Properties predicted by machine learning for possibly hypothetical materials (not simulated directly).

[ML-HSE06 with spin–orbit coupling] AlAs0.875P0.125/Zn0.8125Cd0.1875S0.5625Se0.4375 on GaAs(110) (remark: this method failed a lab check): valence band offset Ev(AlAs0.875P0.125) − Ev(Zn0.8125Cd0.1875S0.5625Se0.4375) = 0.75 eV
[ML-HSE06 with spin–orbit coupling] Si1−xSnx (x = 0.125)/AlxGa1−xAs (x = 0.6875) heterojunction, coherently strained to (001)-oriented Si0.9375Ge0.0625 (remark: this method failed a lab check): valence band offset Ev(Si0.875Sn0.125) − Ev(Al0.6875Ga0.3125As) = 0.39 eV
[ML-HSE06 with spin–orbit coupling] AlAs1−xSbx (x = 0.4375)/InP heterojunction, coherently strained to (001)-oriented GaSb (remark: this method failed a lab check): valence band offset Ev(AlAs0.5625Sb0.4375) − Ev(InP) = 0.27 eV
[ML-HSE06 with spin–orbit coupling] InxGa1−xP (x = 0.8125)/GaAs1−xSbx (x = 0.8125) heterojunction, coherently strained to (001)-oriented InAs (remark: this method failed a lab check): valence band offset Ev(In0.8125Ga0.1875P) − Ev(GaAs0.1875Sb0.8125) = -0.70 eV
[ML-HSE06 with spin–orbit coupling] Al0.5Ga0.5As0.75P0.25/ZnSe1−xTex (x = 0.1875) heterojunction, coherently strained to (001)-oriented InP (remark: this method failed a lab check): valence band offset Ev(Al0.5Ga0.5As0.75P0.25) − Ev(ZnSe0.8125Te0.1875) = 0.40 eV
[ML-HSE06 with spin–orbit coupling] Ge/InxAl1−xP (x = 0.5) heterojunction, coherently strained to (001)-oriented In0.25Ga0.75P (remark: this method failed a lab check): valence band offset Ev(Ge) − Ev(In0.5Al0.5P) = 1.36 eV
[ML-HSE06 with spin–orbit coupling] InxAl1−xAs (x = 0.25)/In0.3125Al0.6875As0.25Sb0.75 heterojunction, coherently strained to (001)-oriented GaAs0.3125P0.6875 (remark: this method failed a lab check): valence band offset Ev(In0.25Al0.75As) − Ev(In0.3125Al0.6875As0.25Sb0.75) = -1.11 eV
[ML-HSE06 with spin–orbit coupling] AlP1−xSbx (x = 0.1875)/AlAs1−xPx (x = 0.875) heterojunction, coherently strained to (001)-oriented AlAs0.625P0.375 (remark: this method failed a lab check): valence band offset Ev(AlP0.8125Sb0.1875) − Ev(AlAs0.125P0.875) = 0.48 eV
[ML-HSE06 with spin–orbit coupling] In0.0625Ga0.9375As0.1875P0.8125/Si heterojunction, coherently strained to (001)-oriented Si0.5Ge0.5 (remark: this method failed a lab check): valence band offset Ev(In0.0625Ga0.9375As0.1875P0.8125) − Ev(Si) = -0.08 eV
[ML-HSE06 with spin–orbit coupling] In0.0625Ga0.9375P0.9375Sb0.0625/Al0.0625Ga0.9375P0.9375Sb0.0625 heterojunction, coherently strained to (001)-oriented GaAs (remark: this method failed a lab check): valence band offset Ev(In0.0625Ga0.9375P0.9375Sb0.0625) − Ev(Al0.0625Ga0.9375P0.9375Sb0.0625) = 0.01 eV
[ML-HSE06 with spin–orbit coupling] InxGa1−xAs (x = 0.4375)/AlAs1−xPx (x = 0.5) heterojunction, coherently strained to (110)-oriented GaAs (remark: this method failed a lab check): valence band offset Ev(In0.4375Ga0.5625As) − Ev(AlAs0.5P0.5) = 0.95 eV
[ML-HSE06 with spin–orbit coupling] InxGa1−xN (x = 0.1875)/AlxGa1−xN (x = 0.0625) heterojunction, coherently strained to (0001)-oriented ZnO (remark: this method failed a lab check): valence band offset Ev(In0.1875Ga0.8125N) − Ev(Al0.0625Ga0.9375N) = 0.18 eV
[ML-HSE06 with spin–orbit coupling] AlAs1−xPx (x = 0.625)/AlxGa1−xAs (x = 0.9375) heterojunction, coherently strained to (001)-oriented GaAs (remark: this method failed a lab check): valence band offset Ev(AlAs0.375P0.625) − Ev(Al0.9375Ga0.0625As) = -0.24 eV
[ML-HSE06 with spin–orbit coupling] Zn0.4375Cd0.5625Se/Zn0.875Mg0.125S0.3125Se0.6875 on Zn0.75Cd0.25Se(001) (remark: this method failed a lab check): valence band offset Ev(Zn0.4375Cd0.5625Se) − Ev(Zn0.875Mg0.125S0.3125Se0.6875) = 0.22 eV
[ML-HSE06 with spin–orbit coupling] GaAs/CdS1−xSex (x = 0.375) heterojunction, coherently strained to (110)-oriented GaSb (remark: this method failed a lab check): valence band offset Ev(GaAs) − Ev(CdS0.625Se0.375) = 1.27 eV
[ML-HSE06 with spin–orbit coupling] In0.375Ga0.625As0.125Sb0.875/In0.25Al0.75As0.625P0.375 heterojunction, coherently strained to (001)-oriented InAs (remark: this method failed a lab check): valence band offset Ev(In0.375Ga0.625As0.125Sb0.875) − Ev(In0.25Al0.75As0.625P0.375) = 0.88 eV
[ML-HSE06 with spin–orbit coupling] AlAs1−xSbx (x = 0.875)/Cd0.0625Mg0.9375S0.6875Se0.3125 heterojunction, coherently strained to (001)-oriented AlP0.0625Sb0.9375 (remark: this method failed a lab check): valence band offset Ev(AlAs0.125Sb0.875) − Ev(Cd0.0625Mg0.9375S0.6875Se0.3125) = 2.04 eV
[ML-HSE06 with spin–orbit coupling] Si0.71875Ge0.28125/Ge on Si(110) (remark: this method failed a lab check): valence band offset Ev(Si0.71875Ge0.28125) − Ev(Ge) = -0.79 eV
[ML-HSE06 with spin–orbit coupling] In0.25Al0.75Sb/In0.5625Al0.4375As on InAs(001) (remark: this method failed a lab check): valence band offset Ev(In0.25Al0.75Sb) − Ev(In0.5625Al0.4375As) = 0.53 eV
[ML-HSE06 with spin–orbit coupling] InxAl1−xAs (x = 0.25)/InAs1−xPx (x = 0.75) heterojunction, coherently strained to (110)-oriented InAs (remark: this method failed a lab check): valence band offset Ev(In0.25Al0.75As) − Ev(InAs0.25P0.75) = 0.07 eV
[ML-HSE06 with spin–orbit coupling] AlAs1−xPx (x = 0.1875)/ZnS1−xSex (x = 0.9375) heterojunction, coherently strained to (001)-oriented GaAs (remark: this method failed a lab check): valence band offset Ev(AlAs0.8125P0.1875) − Ev(ZnS0.0625Se0.9375) = 0.40 eV
[ML-HSE06 with spin–orbit coupling] InAs1−xPx (x = 0.875)/In0.125Ga0.875As0.6875Sb0.3125 heterojunction, coherently strained to (001)-oriented GaSb (remark: this method failed a lab check): valence band offset Ev(InAs0.125P0.875) − Ev(In0.125Ga0.875As0.6875Sb0.3125) = -0.61 eV
[ML-HSE06 with spin–orbit coupling] InxAl1−xAs (x = 0.375)/Hg0.375Zn0.25Cd0.375S0.75Te0.25 heterojunction, coherently strained to (001)-oriented In0.25Ga0.75As (remark: this method failed a lab check): valence band offset Ev(In0.375Al0.625As) − Ev(Hg0.375Zn0.25Cd0.375S0.75Te0.25) = 0.18 eV
[ML-HSE06 with spin–orbit coupling] InxGa1−xN (x = 0.25)/InxAl1−xN (x = 0.125) heterojunction, coherently strained to (0001)-oriented Al0.4375Ga0.5625N (remark: this method failed a lab check): valence band offset Ev(In0.25Ga0.75N) − Ev(In0.125Al0.875N) = 0.77 eV